Approximate values from a learned model for known or invented materials (not simulated directly).

compound  symmetry  method  shear modulus [GPa]
tetragonal Fe6Co4GeB7  P4/nmm  ML-r2SCAN meta-GGA  131
orthorhombic CoTi2WN5 (cobalt titanium tungsten nitride)  Cmc21  ML-r2SCAN meta-GGA  103